Estimated by a model fitted to DFT

Zr2Si(101)/GdSb(100) stack; surrogate r²SCAN+rVV10; work of separation 2.12 J/m²
La-terminated La2SiO5(010) (X1 oxyorthosilicate type)–Ni(111) interface; surrogate r²SCAN+rVV10 (remark: this method failed a lab check: a work of adhesion's change between two substrates); work of separation 1.28 J/m²